# Output of a DFT surrogate (not calculations)

Calculations on monolayer HfSe2 supported on VTe2 with ML-r2SCAN+rVV10 with HSE06 band edges (remark: this method failed a lab check) yield an electron barrier of 0.27 eV.
With ML-r2SCAN+rVV10 with HSE06 band edges, we obtain for monolayer SnSe2 on Mg(0001) (remark: this method failed a lab check) an electron barrier of 0.09 eV.